| crystal | space group | functional | hole mass [m_e] |
|---|---|---|---|
| Ca$_2$GeSe$_4$ | Pnma, #62 | ML-r2SCAN+rVV10 | 1.43 |